All values below are estimates from a machine-learned model of what the named method would give, not calculations or measurements. Some random noise has been added.

The surrogate r2SCAN number for the segregation energy (energy change on moving the dopant from inside the semiconductor to its most stable interface site) of Al at an interstitial site placed at the Ni₂Ge (Co2Si type)-on-Ge(100) interface (remark: an idealized interface) is about -2.3 eV.
Within the surrogate r2SCAN approximation, the best-site segregation energy for the Zr interstitial at the interface between a-CaO and Si(100) (remark: an idealized interface; a learned potential made the glass) takes the value about -4.2 eV.
Entry for an interface between HfN and Si(110) containing substitutional Ge on the Si site (remark: an idealized interface): surrogate r2SCAN interfacial dopant segregation energy = -0.2 eV.
Within the surrogate r2SCAN approximation, the interfacial segregation energy (energy at the preferred interface site, taking the semiconductor interior as zero) for PdH (relaxed from COD 1539199) on Si(111) with a single Bi atom replacing Si at the interface (remark: an idealized interface) takes the value -1.02 eV.
Going by surrogate r2SCAN, the dopant segregation energy (positive if the dopant prefers the semiconductor interior to every interface site) for S on a host lattice site at the interface of Ga on Si(110) (remark: an idealized interface) should be about -1.9 eV.
